Neural-network predictions for real and hypothetical materials

With ML-DFT (r2SCAN), we obtain for HfN3 (I4/mcm) an electron mass m* in the basal (ab) plane of 0.87 m_e.
With ML-r²SCAN+U, we obtain for triclinic Cu$_{15}$Ga$_{2}$Cs$_{9}$O$_{15}$ (P$\bar{1}$, triclinic) a Young's modulus of 19.3 GPa.
Calculations on AgMg(110) on CaF2(110) (fluorite structure) with ML-r²SCAN+rVV10 yield an interfacial distance of 2.33 Å.
Calculations on monoclinic Sc$_{8}$P$_{4}$O$_{3}$ (C2/m, monoclinic) with ML-DFT (r2SCAN) yield a lowest volume plasmon energy E$_{p}$ of 16.4 eV.
Calculations on trigonal Al$_{2}$Sr$_{2}$Se$_{2}$S$_{3}$ (P$\bar{3}$m1, trigonal) with ML-r²SCAN+rVV10 yield an effective mass of electrons along the crystallographic c axis of 1.04 m_e.
With ML-r²SCAN+rVV10, we obtain for tetragonal Sn$_{4}$AsTe$_{3}$ (P4/mmm, tetragonal) a ρλ along the most favorable axis of 20.5 ×10⁻¹⁶ Ω m².
Calculations on rhombohedral Ba$_{7}$SnB$_{6}$O$_{18}$ (R$\bar{3}$, rhombohedral) with ML-DFT (r2SCAN) yield a first moment of the normalized phonon density of states of 446 cm⁻¹.
With ML-r²SCAN+rVV10 shifted to the HSE06 gap, we obtain for orthorhombic CuLaBaSe$_{3}$ (Pnma, orthorhombic) a static electronic birefringence of 0.068.
With ML-r²SCAN+rVV10, we obtain for Li$_{2}$CO$_{3}$ (001) covered by Ga (010) (remark: this method failed a lab check) a min(W$_{sep}$, 2γ_metal) of 0.253 J/m2.
Calculations on monoclinic InCaF$_{5}$(010) (P2$_{1}$/c, monoclinic) with ML-r²SCAN+U yield a filled surface-state level above E$_{v}$ of 0.70 eV.
With ML-r²SCAN+U and HSE06, we obtain for MgV4F8 (Pm) a maximum thickness-shear-mode (TSM) coupling coefficient k² of 1.7 %.
Calculations on hexagonal Ag$_{2}$Mg$_{3}$Sr (P6/mmm, hexagonal) with ML-DFT (r2SCAN) yield a lightness in the CIE L*a*b* color space of 91.1.